Formula, Space group, Functional, Result
tetragonal NNi₂Ir, "I4̄m2, #119", ML-r²SCAN, color coordinate L* 81.6
hexagonal Ca₃AlNb₂N₆, "P6₃mc, #186", ML-r²SCAN, figure of merit ρλ along the optimal transport axis 27.9 ×10⁻¹⁶ Ω m²
monoclinic Ba₂ZnNiO₆, "C2/m, #12", ML-HSE, predicted minimum direct band gap 1.55 eV
cubic Ag₅Sn₈, "I4̄3m, #217", ML-GGA-PBEsol, average volume per atom 23.6 Å³ per atom
rhombohedral BaCa₃Ho₈Rh₄, "R3m, #160", ML-r²SCAN, maximum plasma frequency 1.90 eV
tetragonal CoTiSbO₆, "P4₂nm, #102", ML-r²SCAN+U, mean-field critical temperature 42 K
orthorhombic BaAgZn₃, "Fmm2, #42", ML-r²SCAN, R at λ = 650 nm 70.0 %
tetragonal TiV₂Rh₉, "P4̄m2, #115", ML-r²SCAN, ε2^inter(3 eV) 26.8